Machine-learning estimates, not calculations

| crystal | symmetry | case | method | migration barrier [eV] |
|---|---|---|---|---|
| tetragonal strontium titanate | - | N interstitial migration, +1 charge state | estimated r2SCAN | 1.11 |
| SiC | F-43m | Ca migration by the vacancy mechanism, 3C, on Si's site, paired with a vacancy of Si, charge -4 | ML-HSE06 | 4.45 |
| diamond-cubic germanium | - | Hf interstitial migration, neutral | estimated r2SCAN | 1.75 |
| zinc-blende ZnSe | - | In interstitial migration, +1 charge state | ML-predicted r2SCAN | 1 |
| rhombohedral lanthanum aluminate | - | Fe interstitial migration, +1 charge state | ML-estimated HSE06 | 1.75 |
| polar orthorhombic hafnium oxide | - | Pd interstitial migration, +2 charge state | estimated r2SCAN | 2.24 |
| bixbyite scandium oxide | - | Sc-vacancy-assisted migration of Sc-site Y, -3 charge state | ML-HSE06 | 2.72 |
| bulk 2H-tungsten diselenide | - | Ru interstitial migration, +1 charge state | surrogate r2SCAN | 1.33 |
| monoclinic zirconia | - | Au interstitial migration, +1 charge state | estimated r2SCAN | 2.48 |
| corundum alumina | - | Ga interstitial migration, -1 charge state | surrogate HSE06 | 1.69 |
| fcc gold | - | Au-vacancy-assisted migration of Au-site Ga | ML-predicted r2SCAN | 0.62 |
| wurtzite beryllium oxide | - | Be-vacancy-assisted migration of Be-site Sb, -1 charge state | estimated r2SCAN | 2.55 |
| zinc-blende gallium phosphide | - | Si interstitial migration, +2 charge state | ML-estimated r2SCAN | 1.24 |
| NiSi2 | Fm-3m | In migration by the vacancy mechanism, fluorite-type, on Si's site, paired with a vacancy of Si | estimated r2SCAN | 1.8 |
| C | Fd-3m | Cr migration by the interstitial mechanism, diamond-cubic, charge 0 | estimated r2SCAN | 2.38 |
| zinc-blende boron arsenide | - | Hf interstitial migration, +1 charge state | ML-predicted HSE06 | 2.75 |